Predictions of a model fitted to DFT for materials that may not exist (not first-principles results):

formula  theory  remark  effective work function (EWF) [eV]
CdMo on amorphous HfO2  ML-DFT (r2SCAN)  a learned potential made the glass; this method failed a lab check  3.8
crystalline TaWN2/amorphous ZrO2 interface  ML-DFT (r2SCAN)  a learned potential made the glass; this method failed a lab check  4.4